Crystal; Symmetry; Case; Theory; Remark; Result
Os (0001) on Li2O (110); -; -; ML-r2SCAN+rVV10 with HSE06 band edges; -; n-type Schottky barrier 3.74 eV
tetragonal Li2YMgBiSe3(001); #85; -; ML-RPBE; -; RPBE-calculated oxygen adsorption energy ΔE_O* 0.20 eV
crystalline Ti3Nb on ZrO2, interfacial oxygen 4.5 nm⁻²; -; -; ML-r2SCAN; "a learned potential made the glass; this method failed a lab check"; effective work function of the metal on the dielectric 3.59 eV
monoclinic strontium manganese diphosphate (SrMnP2O7); #14; (100)-oriented surface; ML-r2SCAN; -; surface energy γ 0.73 J/m^2
hexagonal CdSe (10-10)/orthorhombic LaCrO3 (100); -; -; ML-r2SCAN+rVV10 with HSE06 band edges; -; valence band offset of CdSe with respect to LaCrO3 0.89 eV
trigonal BaSr2ZnSi2O8; #147; O vacancy (VO), optimal growth conditions for forming the defect; ML-r2SCAN with HSE06 band edges; further charges may be stable; defect formation enthalpy with the Fermi energy at midgap 1.94 eV
Al0.1875Ga0.8125As/In0.75Ga0.25As0.25P0.75 on AlP(001); -; -; ML-HSE06 + spin-orbit coupling; this method failed a lab check; valence band offset of Al0.1875Ga0.8125As with respect to In0.75Ga0.25As0.25P0.75 0.09 eV
tetragonal BiMnPtO6; #102; -; ML-r2SCAN; -; estimated Eg 0.00 eV
a-SbSe (atomic ratio Sb:Se = 28:72); -; -; ML-r2SCAN+rVV10; a learned potential made the glass; density 5.00 g/cc
tetragonal HfMn2Si2; #139; -; ML-r2SCAN; without LO-TO splitting; highest phonon wavenumber at q = 0 (without LO–TO splitting) 470 cm⁻¹
tetragonal Zr3Sb4; #129; -; ML-r2SCAN; -; estimated Eg 0.00 eV
Y on diamond(110); -; -; ML-r2SCAN; -; areal energy density of the interface 2.62 J/m^2
rhombohedral CsTl8Br(11-20); #160; -; ML-r2SCAN+rVV10; -; surface energy γ 0.37 J/m^2
β-Ba2TiO4 (10-1)/hexagonal Na3As (0001); -; -; ML-r2SCAN+rVV10 with HSE06 band edges; -; valence band offset of Ba2TiO4 with respect to Na3As -3.24 eV
TiMnCu4; P63/mmc; -; ML-PBEsol; -; bulk modulus B 156 GPa
triclinic Sr12Co4Si2S15O5; #2; -; ML-HSE06; -; estimated Eg 3.01 eV